Values estimated by a neural network for known or invented materials (not simulated directly)

At the ML-DFT-r2SCAN level, intermetallic BaMg$_3$Ru (Pm$\bar{3}$m, #221) shows an electron spin polarisation at ε$_F$ of 8 %.
According to ML-DFT-HSE06, Be7 N6 Si1 (R$\bar{3}$m, #166) has a reflectance in the transparent region below the gap of 0.130.